Estimated by a model fitted to DFT

trigonal La2O3(01-11) with a trigonal Co2AlSi2(0001) overlayer by ML-predicted r²SCAN+rVV10 (remark: this method failed a lab check: work of separation) => work of interfacial separation 1.62 J/m²
monoclinic LaNbO4(010) with a cubic Rh(110) overlayer by ML-predicted r²SCAN+rVV10 (remark: this method failed a lab check: work of separation) => work of interfacial separation 1.18 J/m²
trigonal MgCl2(0001) with a trigonal Sb2Te(0001) overlayer by ML-predicted r²SCAN+rVV10 (remark: this method failed a lab check: work of separation) => work of interfacial separation 0.18 J/m²
cubic LaPt2(110) with a cubic ScPd3(100) overlayer by ML-predicted r²SCAN+rVV10 => work of interfacial separation 3.01 J/m²
orthorhombic CsCuO(110) with a cubic CdTe(110) overlayer by ML-predicted r²SCAN+rVV10 => work of interfacial separation 0.25 J/m²
tetragonal Nb3B2(110) with a tetragonal Mo3B2(110) overlayer by ML-predicted r²SCAN+rVV10 => work of interfacial separation 7.46 J/m²
cubic HoS(100) with a hexagonal Be(10-10) overlayer by ML-predicted r²SCAN+rVV10 => work of interfacial separation 1.59 J/m²
hexagonal NdGa2(10-12) with an orthorhombic PtGe2(010) overlayer by ML-predicted r²SCAN+rVV10 => work of interfacial separation 2.24 J/m²
hexagonal Pt2B(0001) with a cubic NiAl(110) overlayer by ML-predicted r²SCAN+rVV10 => work of interfacial separation 3.99 J/m²
cubic Ti2C(110) with a rhombohedral LiPb(11-20) overlayer by ML-predicted r²SCAN+rVV10 => work of interfacial separation 2.61 J/m²
Mo(110) on a fluorite-type BaF2(110) substrate by ML-predicted r²SCAN+rVV10 (remark: this method failed a lab check: a work of adhesion's change between two substrates) => work of separation (WoS) 0.53 J/m²
TiN(001) on a CuAl2-type Ta2B(101) substrate by ML-predicted r²SCAN+rVV10 (remark: this method has passed no lab check, and failed one on pairs that react) => work of separation (WoS) 3.57 J/m²
tetragonal PdHg(110) with a hexagonal Ho(0001) overlayer by ML-predicted r²SCAN+rVV10 => work of interfacial separation 2.98 J/m²
Cmcm BaPd(010) on P63/mmc Ti3Al(10-10) by ML-predicted r²SCAN+rVV10 => work of interfacial separation 1.88 J/m²
orthorhombic IrGe(001) with a cubic Pd(111) overlayer by ML-predicted r²SCAN+rVV10 => work of interfacial separation 3.4 J/m²
SiO2(101) (I-42d) with a trigonal Mg4Ta2O9(0001) overlayer by ML-predicted r²SCAN+rVV10 => work of interfacial separation 1.49 J/m²
hexagonal Hf(10-11) with a cubic LuPd(111) overlayer by ML-predicted r²SCAN+rVV10 => work of interfacial separation 3.17 J/m²
cubic MgAu(100) with a tetragonal NbP(101) overlayer by ML-predicted r²SCAN+rVV10 => work of interfacial separation 2.42 J/m²
cubic BeTe(110) with a cubic TbNiSb(110) overlayer by ML-predicted r²SCAN+rVV10 => work of interfacial separation 0.95 J/m²
cubic K2S(111) with an orthorhombic AlGaN2(010) [wurtzite (10-10)] overlayer by ML-predicted r²SCAN+rVV10 => work of interfacial separation 0.66 J/m²
hexagonal NbAu2(11-20) with an orthorhombic ZrPtGe(001) overlayer by ML-predicted r²SCAN+rVV10 => work of interfacial separation 3.35 J/m²
cubic AlAs(100) with a cubic NbRh3(110) overlayer by ML-predicted r²SCAN+rVV10 (remark: this method failed a lab check: work of separation) => work of interfacial separation 3.51 J/m²
Im-3m Cr(100) on P63mc InN(10-10) by ML-predicted r²SCAN+rVV10 (remark: this method failed a lab check: work of separation) => work of interfacial separation 2.38 J/m²
cubic TiTc(100) with a cubic Pt(111) overlayer by ML-predicted r²SCAN+rVV10 => work of interfacial separation 5.25 J/m²